Every entry in this file is a machine-learned estimate of what the listed functional would return, not a calculated or measured result. Some random noise has been added.

Question: For the Cu(001)/NiSi(011) boundary decorated with 11.3 B atoms per square nanometre (remark: not checked against measurements), what is the relaxed work of separation (impurity left on the energetically preferred surface) in estimated DFT (r2SCAN)? Answer: about 2.51 J/m2.
Checked the estimated DFT (r2SCAN) interfacial work of separation (both surfaces relaxed, impurity retained by the one that binds it more strongly) for an interface holding Cl at a dose of 8.8e14 cm^-2 between Na(110) and Sc₂O₃(110) (remark: not checked against measurements) and got about 0.85 J/m2.
For the work of separation (relaxed separated slabs minus the joined interface, per unit area, with the impurity on its preferred side) of a layer of Li(110) on a substrate of TaN-ended Ta₂N(1̄21̄1) with 3.9e14 Cl atoms per square centimetre sandwiched between them (remark: not checked against measurements), estimated DFT (r2SCAN) yields about 1.9 J/m2.
Note that the estimated DFT (r2SCAN) relaxed work of adhesion for the Nb(110)/B-ended Ta₂B(001) interface after the addition of O at an areal density of 3.0 nm^-2 (remark: not checked against measurements) is 3.7 J/m2.
The relaxed separation energy per unit area for the CoAl(110)/ZrSi(111) boundary decorated with 6.0 atoms of C per square nanometre (remark: this method has passed no lab check, and failed one on pairs that react), according to estimated r2SCAN+rVV10, is about 3.4 J/m2.
The estimated r2SCAN+rVV10 work of separation for the Pd(001)/CaO(001) junction incorporating B at 10.5 atoms per nm² (remark: this method failed a lab check: a work of adhesion's change between two substrates) is 2.19 J/m2.
Note that the estimated DFT (r2SCAN) relaxed adhesion energy (work per area to split the interface, minimized over which surface keeps the impurity) for the Sc(0001)/B-ended ZrB₂(0001) junction incorporating 9.9 atoms/nm² of B (remark: not checked against measurements) is 4.1 J/m2.
The estimated DFT (r2SCAN) result for the work of separation (relaxed separated slabs minus the joined interface, per unit area, with the impurity on its preferred side) of the Cr(110)/NaF(001) boundary decorated with C at an areal density of 9.6 nm^-2 (remark: not checked against measurements) is 0.4 J/m2.
In the estimated DFT (r2SCAN) description of K(110) in contact with N-ended Ta₂N(0001) across an interface containing B at a dose of 4.1e14 cm^-2 (remark: not checked against measurements), the relaxed work of adhesion is 1.1 J/m2.
Within estimated r2SCAN+rVV10, the relaxed work of separation (cost per unit area of detaching the film, with the impurity on the more favourable face) for the Ru(0001)/SrO(110) junction incorporating an amount of Mg equivalent to 0.61 ML (remark: this method failed a lab check: a work of adhesion's change between two substrates) comes to 1.3 J/m2.
With exchange and correlation described by estimated r2SCAN+rVV10, the interfacial work of separation (both surfaces relaxed, impurity retained by the one that binds it more strongly) for the interface between Pd(111) and IrO₂(101) containing 7.1e14 H atoms per square centimetre (remark: this method has passed no lab check, and failed one on pairs that react) is about 1.8 J/m2.
The estimated r2SCAN+rVV10 prediction for the relaxed work of separation (cost per unit area of detaching the film, with the impurity on the more favourable face) of TiSi(110) covered first with Zr at a coverage of 1/4 ML and then with Zr(0001) (remark: this method has passed no lab check, and failed one on pairs that react) is about 3.2 J/m2.
Result for a layer of Au(111) on a substrate of TaSi₂(101̄1) with Zr at a coverage of 0.60 ML sandwiched between them (remark: not checked against measurements), estimated DFT (r2SCAN) level, separation energy per unit area (after relaxation, impurity kept on the side that minimizes the energy): about 2.93 J/m2.
According to estimated r2SCAN+rVV10, the relaxed film-substrate work of separation for the W(110)-on-TiC(001) interface carrying H at a dose of 3.6e14 cm^-2 (remark: this method has passed no lab check, and failed one on pairs that react) equals 3.4 J/m2.
